Al8IrY2 in P4/mmm, No. 123 was studied in ML-r2SCAN, where its reflectance at the dip minimum equals 52.1 %.
Ba2Hf3NbZn8Ag3 in P3m1 was studied in ML-r2SCAN, where its reflectance at the dip minimum equals 50.2 %.
InP3Sc2 in P-3m1, No. 164 was studied in ML-r2SCAN, where its reflectance at the dip minimum equals 41.2 %.
AlGa2Pt2Sc in P-3m1, No. 164 was studied in ML-r2SCAN, where its reflectance at the dip minimum equals 40.6 %.
Sr21Y3Zn24Ge16 in Cmcm was studied in ML-r2SCAN, where its reflectance at the dip minimum equals 42.8 %.
EuRu2P2 in I4/mmm was studied in ML-r2SCAN, where its reflectance at the dip minimum equals 38.8 %.
Within ML-r2SCAN, GaIn in Pm-3m, No. 221 is found to have a reflectance at the dip minimum of 80.1 %.
Within ML-r2SCAN, PdAuGa4 in P4/mmm is found to have a reflectance at the dip minimum of 53.6 %.
Within ML-r2SCAN, AlCoTa3V2W8 in P3m1, No. 156 is found to have a reflectance at the dip minimum of 52.3 %.
Within ML-r2SCAN, Mg6RhAu2 in C2/c is found to have a reflectance at the dip minimum of 63.0 %.
Within ML-r2SCAN+rVV10, InY2 in Cmcm, No. 63 is found to have a reflectance at the dip minimum of 48.9 %.
Ga5LuNi in P4/mmm, No. 123 was studied in ML-r2SCAN, where its reflectance at the dip minimum equals 57.1 %.
CdGa2La2 in P4/mbm, No. 127 was studied in ML-r2SCAN, where its reflectance at the dip minimum equals 53.7 %.
CaCuSr2 in P4/mmm, No. 123 was studied in ML-r2SCAN, where its reflectance at the dip minimum equals 42.1 %.
Within ML-r2SCAN, NdZnP in R-3m is found to have a reflectance at the dip minimum of 35.9 %.
Within ML-r2SCAN, Au5In2Sn2 in Cmcm is found to have a reflectance at the dip minimum of 70.6 %.
Au4BaCo in Pmma, No. 51 was studied in ML-r2SCAN, where its reflectance at the dip minimum equals 46.4 %.
Within ML-r2SCAN, In2Ru in I4/mmm, No. 139 is found to have a reflectance at the dip minimum of 44.3 %.
STeTi in P3m1, No. 156 was studied in ML-r2SCAN+rVV10, where its reflectance at the dip minimum equals 30.9 %.
La3N4Y in Cmmm, No. 65 was studied in ML-r2SCAN+rVV10, where its reflectance at the dip minimum equals 22.3 %.
Within ML-r2SCAN, CaCu2PSr in I4mm, No. 107 is found to have a reflectance at the dip minimum of 34.9 %.
CuNi4Y in C2/c, No. 15 was studied in ML-r2SCAN, where its reflectance at the dip minimum equals 51.8 %.
MgNb14Pt2Rh2V in R3m, No. 160 was studied in ML-r2SCAN, where its reflectance at the dip minimum equals 61.4 %.
Within ML-r2SCAN, AgAl3Fe4La2 in P-4m2, No. 115 is found to have a reflectance at the dip minimum of 51.2 %.